# Output of a DFT surrogate for materials that may not exist (not calculations)

monoclinic NbCsAs2P2O13 (space group C2/m, no. 12) by ML-DFT (r2SCAN) -> average longitudinal optical (LO) phonon energy 64.6 meV
cubic Hf2Al2BaO8 (space group I-43m, no. 217) by ML-DFT (r2SCAN) -> average longitudinal optical (LO) phonon energy 53.7 meV
monoclinic Bi2Y2O7 (space group Cm, no. 8) by ML-DFT (r2SCAN) -> average longitudinal optical (LO) phonon energy 51.6 meV
BaCaZnO3 (space group Cmcm) by ML-DFT (r2SCAN) -> average longitudinal optical (LO) phonon energy 51.3 meV